Estimates, from a fitted model

ML-estimated melting point [K]
CsSe3: 650
InV: 1481
BeBr4Mg: 643
Tb2SiO5: 2239
Rb0.9K0.1I: 861
Cl6Cs3Er: 1117
DySe2: 1799
BrTe: 477